Machine-learning estimates (not first-principles results).

Calculations on Sr3Lu2O6 [I4/mmm] with ML-GW (G0W0 from r2SCAN) yield an estimated lowest direct bandgap including spin-orbit interaction of 4.76 eV. With ML-r2SCAN+rVV10, we obtain for SrTeSe2S [P1] an estimated lowest direct bandgap including spin-orbit interaction of 0.92 eV. Calculations on LiMoO2(BO3) [P21/c] with ML-DFT-r2SCAN yield an estimated lowest direct bandgap including spin-orbit interaction of 3.61 eV. With ML-r2SCAN+rVV10, we obtain for RbPaH2Br8 [P-1] an estimated lowest direct bandgap including spin-orbit interaction of 2.15 eV.